Output of a DFT surrogate

NaAlP4O12 (space group Pbcn); ML-r2SCAN shifted to the HSE06 gap; double refraction at long wavelengths 0.0142
Rb2Ga2O(OH)6 (space group Aea2); ML-r2SCAN shifted to the HSE06 gap; double refraction at long wavelengths 0.0103
Ge16H12O3 (space group P21); ML-r2SCAN+rVV10 shifted to the HSE06 gap; double refraction at long wavelengths 0.152
BeInGa7Se21 (space group Pmma); ML-r2SCAN shifted to the HSE06 gap; double refraction at long wavelengths 0.29
KRaLaF6 (space group C2/c); ML-r2SCAN shifted to the HSE06 gap; double refraction at long wavelengths 0.0112
Ca3MnCl8 (space group R-3m); ML-r2SCAN+U+rVV10 shifted to the HSE06 gap; double refraction at long wavelengths 0.046
Y2RhSbO7 (space group Imma); ML-r2SCAN shifted to the HSE06 gap; double refraction at long wavelengths 0.054
RbDy2AgSe4 (space group Cmcm); ML-r2SCAN+rVV10 shifted to the HSE06 gap; double refraction at long wavelengths 0.088
SrCaV2O7 (space group Pnma); ML-r2SCAN shifted to the HSE06 gap; double refraction at long wavelengths 0.058
Ag3(AsF6)La2 (space group C2/c); ML-r2SCAN+rVV10 shifted to the HSE06 gap; double refraction at long wavelengths 0.189
MgZrSnO4 (space group P21/m); ML-r2SCAN+rVV10 shifted to the HSE06 gap; double refraction at long wavelengths 0.148
FrMnMo2O8 (space group C2/m); ML-r2SCAN+U shifted to the HSE06 gap; double refraction at long wavelengths 0.044
RbMnCrO6 (space group P42nm); ML-r2SCAN+U shifted to the HSE06 gap; double refraction at long wavelengths 0.140
GaTiBr4 (space group C2/c); ML-r2SCAN+U+rVV10 shifted to the HSE06 gap; double refraction at long wavelengths 0.138
TaBr4 (space group R3c); ML-r2SCAN+rVV10 shifted to the HSE06 gap; double refraction at long wavelengths 0.175
MgSe (space group P63mc); ML-r2SCAN shifted to the HSE06 gap; double refraction at long wavelengths 0.0111
RbAuUSe3 (space group Cmcm); ML-r2SCAN+rVV10 shifted to the HSE06 gap; double refraction at long wavelengths 0.34
Li2Ni3(P2O7)2 (space group P21/c); ML-r2SCAN+U shifted to the HSE06 gap; double refraction at long wavelengths 0.0178
Rb3Ca2NpTe6 (space group C2/m); ML-r2SCAN+rVV10 shifted to the HSE06 gap; double refraction at long wavelengths 0.28
SrCa4(AsO4)3F (space group P63); ML-r2SCAN shifted to the HSE06 gap; double refraction at long wavelengths 0.0084
C10H13NOS (space group P-1); ML-r2SCAN+rVV10 shifted to the HSE06 gap; double refraction at long wavelengths 0.29
Sc2Cr3O12 (space group Pbcn); ML-r2SCAN+U shifted to the HSE06 gap; double refraction at long wavelengths 0.0111
Ga2Te5 (space group I4/m); ML-r2SCAN shifted to the HSE06 gap; double refraction at long wavelengths 0.60
Cs2Fr3TlBr6 (space group C2/m); ML-r2SCAN+rVV10 shifted to the HSE06 gap; double refraction at long wavelengths 0.0050
C10H22O4SSn2 (space group P-1); ML-r2SCAN+rVV10 shifted to the HSE06 gap; double refraction at long wavelengths 0.047
CaB2Se4 (space group R-3); ML-r2SCAN+rVV10 shifted to the HSE06 gap; double refraction at long wavelengths 0.34
ReSn4Br6OF10 (space group P2/c); ML-r2SCAN+rVV10 shifted to the HSE06 gap; double refraction at long wavelengths 0.204
Rb5GaMo4O16 (space group Cm); ML-r2SCAN shifted to the HSE06 gap; double refraction at long wavelengths 0.0220
Sr2Cd4SiAs5 (space group C2/m); ML-r2SCAN shifted to the HSE06 gap; double refraction at long wavelengths 0.27
TlYSnCl6 (space group P312); ML-r2SCAN+rVV10 shifted to the HSE06 gap; double refraction at long wavelengths 0.045
K2NaCrO4 (space group P21); ML-r2SCAN+U shifted to the HSE06 gap; double refraction at long wavelengths 0.030
C12H12Cl4I2O2U (space group P-1); ML-r2SCAN+rVV10 shifted to the HSE06 gap; double refraction at long wavelengths 0.234